# Neural-network predictions for materials that may not exist (not first-principles results)

amorphous Si₁₅.₂Y₈.₉Sc₇.₈Al₅.₂O₆₃; an ML model of a learned potential; ρ: 3.43 g/cc
CaTe2O5 (P21/c), F on O's site; ML-r2SCAN with HSE06 band edges (remark: further charges may be stable); ε(0/−) − Ev: 3.18 eV
SiGe (110) (F4̄3m)/LuNbO₄ (010) (C2/c) interface; ML-r2SCAN+rVV10 with HSE06 band edges; valence band offset ΔEv (positive if lower in LuNbO₄): 4.34 eV
triclinic Ba₂TaTl₂F₁₅ (P1); ML-r²SCAN; K0: 46.1 GPa
monoclinic LuScSb₂O₈ (C2), (201̄) surface plane, from the bulk band edges; ML-r²SCAN; IP: 7.77 eV
amorphous Ta90Mo10 oxide; ML-r2SCAN with HSE06's shift (remark: a learned potential made the glass; this method failed a lab check); estimated Eg (Tauc): 4.35 eV
amorphous (La₀.₄₈Y₀.₃₄Sc₀.₁₈)₂O₃; ML-r²SCAN (remark: a learned potential made the glass); formation energy: -3.42 eV per atom
HgₓMg₁₋ₓS (x = 0.5)/GaAs₁₋ₓSbₓ (x = 0.875) heterojunction, coherently strained to (001)-oriented AlAs₀.₂₅Sb₀.₇₅; ML-HSE06 + SOC (remark: this method failed a lab check); valence band offset ΔEv (positive if lower in GaAs₀.₁₂₅Sb₀.₈₇₅): -1.64 eV
hexagonal TiP₄O₁₂ (P6₃mc); ML-HSE06; estimated band-gap energy: 4.04 eV
monoclinic Ho₂Re₂C₃ (C2/m), (101̄) surface plane; ML-r²SCAN; surface energy: 1.94 J/m2
SiSe₂ in bilayer form; ML-r2SCAN+rVV10 (remark: this method failed a lab check); ideal work of separation: 0.248 J/m2
Pm-3m ThTe(110) on Pnma CaSnO3(010); ML-r2SCAN+rVV10 with HSE06 band edges (remark: this method failed a lab check); Schottky barrier Φn: 0.04 eV
FePSe (P21/c); ML-r²SCAN; direction-averaged phonon thermal conductivity of the isotopically pure crystal at 300 K from the Boltzmann transport equation with r2SCAN: 33 W/(m·K)
β-Al0.5In0.5GaO3/β-In0.25Ga1.75O3 on β-Al0.75In0.5Ga0.75O3(010); an ML model of a dielectric-dependent hybrid + SOC (remark: this method failed a lab check); valence band offset ΔEv (positive if lower in β-In₀.₂₅Ga₁.₇₅O₃): 0.21 eV
amorphous Co81Si11Zr8 oxynitride with 6% N; ML-r2SCAN+rVV10 (remark: a learned potential made the glass); formation energy: -1.96 eV per atom
amorphous silicon-antimony-selenium (6 at.% Si, 7 at.% Sb and 87 at.% Se); an ML model of a learned potential; ρ: 4.13 g/cc
P63mc BeO(10-10) on F-43m ZnS(110); ML-r2SCAN+rVV10 with HSE06 band edges; valence band offset ΔEv (positive if lower in ZnS): -2.29 eV
trigonal RaCo₂(PO₄)₂ (P3̄); ML-r2SCAN+U (remark: without LO-TO splitting); highest phonon wavenumber at q = 0 (without LO–TO splitting): 1195 cm-1
monoclinic Ba₃Al₁₂O₂₀ (Pm), (110) surface plane; ML-r²SCAN; surface energy: 1.32 J/m2
Sr3Au2Si3 (P-62m), (11-21) surface; ML-RPBE; C adsorption energy (RPBE): 2.91 eV
In0.5Ga0.5As0.875P0.125/Al0.125Ga0.875As on InP(001); ML-HSE06 + SOC (remark: this method failed a lab check); conduction band offset ΔEc (positive if lower in In₀.₅Ga₀.₅As₀.₈₇₅P₀.₁₂₅): 0.24 eV
rhombohedral Sc₁₆Ir₁₅ (R3̄m), (011̄8) surface plane; ML-r²SCAN; surface energy: 2.00 J/m2
MgO (100) (Fm3̄m) with a Hf (0001) (P6₃/mmc) overlayer, lattice match 2; ML-r2SCAN+rVV10 with HSE06 band edges (remark: this method failed a lab check); Schottky barrier Φn: 2.23 eV
ZrBi contact to Ga₂AsSb (001); ML-r²SCAN; interface energy E_int: 0.12 J/m2
RuAl (110)/1L-Bi₂Te₃; ML-r2SCAN+rVV10; work of adhesion W_adh for rigid separation: 2.33 J/m2
triclinic CsBaLaSi₃O₉ (P1̄); ML-r²SCAN; ε(0): 9.7
Ag2CdGeTe4 (I-42m), Te on Ge's site; ML-HSE06 (remark: further charges may be stable); ε(+/0) − Ev: 0.20 eV
orthorhombic Ti₃Pt₂B₆ (Cmmm); ML-r²SCAN; K0: 252 GPa
tetragonal Mg₅Co₅CuO₁₇ (I4̄m2); ML-r2SCAN+U+rVV10; hole effective mass mh*: 5.2 m0
InₓGa₁₋ₓAs (x = 0.75)/In₀.₅Al₀.₅As₀.₅P₀.₅ heterojunction, coherently strained to (001)-oriented InP; ML-HSE06 + SOC (remark: this method failed a lab check); conduction band offset ΔEc (positive if lower in In₀.₇₅Ga₀.₂₅As): 0.87 eV
Ca12Hf3CrC12 (P42/mmc); ML-r2SCAN, from the Fermi surface; ⟨ωp⟩: 1.13 eV
monoclinic Ga₂Se (Pc), (010) surface plane; ML-r²SCAN; WF: 4.47 eV